Approximate values from a learned model for possibly hypothetical materials:

| Formula | Method | Remark | Wetting angle θ [deg] |
|---|---|---|---|
| W2C (101)/Mg (0001) interface | ML-r2SCAN+rVV10 | this method failed a lab check | 0 |
| Sr-terminated SrHfO3 (010)/Bi (0001) interface | ML-r2SCAN+rVV10 | this method failed a lab check | 74 |
| HfSiO4 (100)/Na (110) interface | ML-r2SCAN+rVV10 | this method failed a lab check | 3 |
| CuZn(110) on LaGaO3(010) (orthorhombic perovskite structure) | ML-r2SCAN+rVV10 | this method failed a lab check | 78 |
| KCl (110)/Zn (0001) interface | ML-r2SCAN+rVV10 | this method failed a lab check | 114 |
| Ir(111) on MoO2(100) (tugarinovite structure) | ML-r2SCAN+rVV10 | this method failed a lab check | 111 |
| LaScO3 (010)/Cr (110) interface | ML-r2SCAN+rVV10 | this method failed a lab check | 114 |
| Li2O (110)/W (110) interface | ML-r2SCAN+rVV10 | this method failed a lab check | 128 |
| RuAl(110) on V-ended V3Si(001) (A15 structure) | ML-r2SCAN+rVV10 | this method failed a lab check | 47 |
| Ta2Si (101)/K (110) interface | ML-r2SCAN+rVV10 | this method failed a lab check | 0 |
| CaWO4 (112)/Pd (001) interface | ML-r2SCAN+rVV10 | this method failed a lab check | 127 |
| Pd(001) on TiAl-ended Ti3AlC(001) (antiperovskite structure) | ML-r2SCAN+rVV10 | this method failed a lab check | 0 |
| NiAl(110) on PbO(001) (litharge structure) | ML-r2SCAN+rVV10 | this method failed a lab check | 136 |
| Ta-terminated Ta2B (001)/Ga (010) interface | ML-r2SCAN+rVV10 | this method failed a lab check | 0 |
| Hf-terminated SrHfO3 (101)/La (111) interface | ML-r2SCAN+rVV10 | this method failed a lab check | 23 |
| WO3 (−101)/Sn (100) interface | ML-r2SCAN+rVV10 | this method failed a lab check | 95 |
| Pt3Sn(111) on OsB2(210) (ruthenium diboride structure) | ML-r2SCAN+rVV10 | this method failed a lab check | 26 |
| WSi-terminated W5Si3 (110)/Os (0001) interface | ML-r2SCAN+rVV10 | this method failed a lab check | 64 |
| TiN(001) on Li2O(111) (antifluorite structure) | ML-r2SCAN+rVV10 | this method failed a lab check | 127 |
| corundum-type Al2O3 (01−12)/CuPd (110) interface | ML-r2SCAN+rVV10 | this method failed a lab check | 107 |
| W-terminated WC (0001)/Nb (110) interface | ML-r2SCAN+rVV10 | this method failed a lab check | 5 |
| C-terminated WC (0001)/Sb (0001) interface | ML-r2SCAN+rVV10 | this method failed a lab check | 0 |
| Ir(111) on YF3(111) (β-YF3 structure) | ML-r2SCAN+rVV10 | this method failed a lab check | 142 |
| AlF3 (10−10)/Sr (111) interface | ML-r2SCAN+rVV10 | this method failed a lab check | 23 |
| Ta(110) on MgCO3(10−14) (calcite structure) | ML-r2SCAN+rVV10 | this method failed a lab check | 135 |
| Sn(100) on PtSi(011) (MnP structure) | ML-r2SCAN+rVV10 | this method failed a lab check | 1 |
| BaWO4 (101)/Fe (110) interface | ML-r2SCAN+rVV10 | this method failed a lab check | 140 |
| TiSi (110)/Sn (100) interface | ML-r2SCAN+rVV10 | this method failed a lab check | 0 |
| MoSi-terminated Mo3Si (001)/Ag (001) interface | ML-r2SCAN+rVV10 | this method failed a lab check | 25 |
| Ti-terminated Ti5Si3 (0001)/In (101) interface | ML-r2SCAN+rVV10 | this method failed a lab check | 0 |
| Pt2Si (100)/Pt3Sn (111) interface | ML-r2SCAN+rVV10 | this method failed a lab check | 38 |
| BeAl2O4 (100)/Sn (100) interface | ML-r2SCAN+rVV10 | this method failed a lab check | 55 |